amorphous In0.8La0.2O1.5 on GaN by ML-r²SCAN with hybrid band edges (remark: a learned potential made the glass; this method failed a lab check) -> electron barrier -1.1 eV
InGaAs₂ channel with an amorphous La₀.₈Sc₀.₂O₁.₅ dielectric by ML-r²SCAN with hybrid band edges (remark: a learned potential made the glass; this method failed a lab check) -> electron barrier 2.8 eV
amorphous Al2Ti2O7 on Si by ML-r²SCAN with hybrid band edges (remark: a learned potential made the glass; this method failed a lab check) -> electron barrier 0.4 eV
4H-SiC channel with an amorphous Sc₀.₇Nb₀.₃O₁.₈ dielectric by ML-r²SCAN with hybrid band edges (remark: a learned potential made the glass; this method failed a lab check) -> electron barrier 0.0 eV
amorphous Al0.9Zr0.1O1.33P0.15 on GaN by ML-r²SCAN with hybrid band edges (remark: a learned potential made the glass; this method failed a lab check) -> electron barrier 2.7 eV
GaN channel with an amorphous Ti₂N₂O₉ dielectric by ML-r²SCAN with hybrid band edges (remark: a learned potential made the glass; this method failed a lab check) -> electron barrier 1.1 eV
monolayer WSe₂ channel with an amorphous B₀.₅Tm₀.₅O₁.₂₉N₀.₁₄ dielectric by ML-r²SCAN with hybrid band edges (remark: a learned potential made the glass; this method failed a lab check; 4f levels left out) -> electron barrier 2.3 eV
amorphous Ga0.9Ti0.1O1.13Zr0.28 on GaAs by ML-r²SCAN with hybrid band edges (remark: a learned potential made the glass; this method failed a lab check) -> electron barrier 0.5 eV
GaN channel with an amorphous Ta₀.₈Y₀.₂O₂.₃ dielectric by ML-r²SCAN with hybrid band edges (remark: a learned potential made the glass; this method failed a lab check) -> electron barrier 1.4 eV
GaSb channel with an amorphous Al₀.₇Nb₀.₃O₁.₈ dielectric by ML-r²SCAN with hybrid band edges (remark: a learned potential made the glass; this method failed a lab check) -> electron barrier 1.5 eV
4H-SiC channel with an amorphous Dy₂Zn₂O₅ dielectric by ML-r²SCAN with hybrid band edges (remark: a learned potential made the glass; this method failed a lab check; 4f levels left out) -> electron barrier -0.9 eV
amorphous Ti0.8Ga0.2O1.9 on 4H-SiC by ML-r²SCAN with hybrid band edges (remark: a learned potential made the glass; this method failed a lab check) -> electron barrier -0.2 eV